A fitted model's guesses for possibly hypothetical materials

Within ML-r2SCAN, MnGa₆ (Cmcm) (remark: without LO-TO splitting) is found to have an ω_max(Γ) of 295 cm^-1.

Within ML-r²SCAN+rVV10, Cs2RbGe3H3 (Cmc21) (remark: without LO-TO splitting) is found to have an ω_max(Γ) of 2081 cm^-1.

Within ML-r²SCAN+rVV10, BaAl₂Te₄ (I422) (remark: without LO-TO splitting) is found to have an ω_max(Γ) of 352 cm^-1.

InTi3S6 (R-3) was studied in ML-r2SCAN (remark: without LO-TO splitting), where its ω_max(Γ) equals 381 cm^-1.